crystal; space group; method; G-modulus [GPa]
Ca2Zn3Mg3; R3m; ML-r2SCAN; 21.8